Estimated by a model fitted to DFT

When Im-3m Na(100) on Pm-3m ZrRh3(100) is calculated with surrogate r²SCAN+rVV10, the work of separation is 1.54 J/m². We ran surrogate r²SCAN+rVV10 on an orthorhombic NiSi(001)/tetragonal Ta$_2$Si(101) stack and found that its work of separation is 3.74 J/m². When the Al$_3$Sc(111)–fluorite-structured NiSi$_2$(111) interface is calculated with surrogate r²SCAN+rVV10 (remark: this method has passed no lab check, and failed one on pairs that react), the work of separation is 2.16 J/m². When a MAX-phase Ti$_2$AlN(0001)/half-Heusler ZrCoBi(110) stack is calculated with surrogate r²SCAN+rVV10 (remark: this method failed a lab check: work of separation), the work of separation is 3.56 J/m². We ran surrogate r²SCAN+rVV10 on a tetragonal ZrAl$_3$(101)/cubic RuAl(110) stack and found that its work of separation is 3.84 J/m². When Fm-3m LaTe(100) on Fm-3m Au(111) is calculated with surrogate r²SCAN+rVV10, the work of separation is 1.82 J/m². When an orthorhombic Ag$_2$SeO$_4$(001)/monoclinic HfZrO$_4$(10$\bar{2}$) [ferroelectric hafnia (210)] stack is calculated with surrogate r²SCAN+rVV10, the work of separation is 1.1 J/m². When P-421c Pd4Se(100) on C2/m Al2O3(100) is calculated with surrogate r²SCAN+rVV10 (remark: this method failed a lab check: work of separation), the work of separation is 0.93 J/m². We ran surrogate r²SCAN+rVV10 on a hexagonal Ni$_3$N(10$\bar{1}$1)/orthorhombic InPO$_4$(112) stack (remark: this method failed a lab check: work of separation) and found that its work of separation is 1.63 J/m². When Pm-3m ZrIr3(110) on R32 Ni3S2(10-11) is calculated with surrogate r²SCAN+rVV10, the work of separation is 3.01 J/m². We ran surrogate r²SCAN+rVV10 on an orthorhombic AgCuS(001)/cubic Li$_2$Te(111) stack and found that its work of separation is 0.58 J/m². When an orthorhombic BaZnOS(001)/rhombohedral Bi$_2$Te$_3$(0001) stack is calculated with surrogate r²SCAN+rVV10, the work of separation is 0.29 J/m². When an orthorhombic YSi(010)/rutile IrO$_2$(100) stack is calculated with surrogate r²SCAN+rVV10, the work of separation is 4.97 J/m². We ran surrogate r²SCAN+rVV10 on the Sn(100)–orthorhombic perovskite-structured CaZrO$_3$(001) interface (remark: this method failed a lab check: a work of adhesion's change between two substrates) and found that its work of separation is 0.72 J/m². When a cubic Mo$_3$Si(100)/rhombohedral Al$_2$O$_3$(01$\bar{1}$2) stack is calculated with surrogate r²SCAN+rVV10 (remark: this method failed a lab check: work of separation), the work of separation is 1.87 J/m². When a tetragonal Co$_2$B(110)/TaN(10$\bar{1}$0) [P$\bar{6}$m2] stack is calculated with surrogate r²SCAN+rVV10, the work of separation is 3.07 J/m². We ran surrogate r²SCAN+rVV10 on a hexagonal YGa$_2$(0001)/orthorhombic CaSO$_4$(001) stack (remark: this method failed a lab check: work of separation) and found that its work of separation is 0.72 J/m². We ran surrogate r²SCAN+rVV10 on a cubic GaP(100)/tetragonal BiOBr(001) stack and found that its work of separation is 0.37 J/m². When a rhombohedral Pt$_2$Te$_3$(0001)/orthorhombic W$_2$C(101) stack is calculated with surrogate r²SCAN+rVV10, the work of separation is 2.13 J/m². We ran surrogate r²SCAN+rVV10 on a cubic TiN(100)/tetragonal InGaP$_2$(100) [zincblende (110)] stack (remark: this method failed a lab check: work of separation) and found that its work of separation is 0.89 J/m². We ran surrogate r²SCAN+rVV10 on a cubic ScAs(100)/trigonal La$_2$O$_2$S(01$\bar{1}$1) stack (remark: this method failed a lab check: work of separation) and found that its work of separation is 1.28 J/m². When a cubic TmAu(110)/cubic LaNi$_2$(100) stack is calculated with surrogate r²SCAN+rVV10, the work of separation is 2.46 J/m². When a TiO$_2$(101) [I4$_1$/amd]/rhombohedral NaLuS$_2$(0001) stack is calculated with surrogate r²SCAN+rVV10, the work of separation is 0.48 J/m². We ran surrogate r²SCAN+rVV10 on a δ-NbN(100)/hexagonal BaAgP(10$\bar{1}$0) stack (remark: this method failed a lab check: work of separation) and found that its work of separation is 0.85 J/m².